# Surrogate-model predictions for real and hypothetical materials (not calculations)

| formula | method | remark | unrelaxed work of separation [J/m2] |
|---|---|---|---|
| crystalline RuV/amorphous Al$_{2}$O$_{3}$ | ML-r2SCAN | a learned potential made the glass | 2.77 |
| crystalline ZrTaC$_{2}$/amorphous ZrO$_{2}$ | ML-r2SCAN | a learned potential made the glass | 2.05 |
| La$_{3}$Pt/amorphous HfO$_{2}$ | ML-r2SCAN | a learned potential made the glass | 3.12 |
| crystalline Ir$_{3}$Tc/amorphous ZrO$_{2}$ | ML-r2SCAN | a learned potential made the glass | 1.87 |
| NbW/amorphous HfSiO$_{4}$, interfacial oxygen 7 nm⁻² | ML-r2SCAN | a learned potential made the glass | 1.72 |
| crystalline Zr3TaN4 on amorphous SiO2 | ML-r2SCAN | a learned potential made the glass | 0.50 |
| crystalline W$_{3}$HfN$_{4}$/amorphous SiO$_{2}$ | ML-r2SCAN | a learned potential made the glass | 0.73 |
| crystalline HfCr on amorphous HfSiO4 | ML-r2SCAN | a learned potential made the glass | 3.05 |
| LuW on amorphous ZrO2 | ML-r2SCAN | a learned potential made the glass | 4.16 |
| Ga$_{3}$Ir/amorphous Al$_{2}$O$_{3}$ | ML-r2SCAN | a learned potential made the glass | 0.82 |
| largely disordered BeZn/amorphous ZrO$_{2}$ | ML-r2SCAN | a learned potential made the glass | 2.63 |
| largely disordered BaRu on amorphous ZrO2 | ML-r2SCAN | a learned potential made the glass | 3.03 |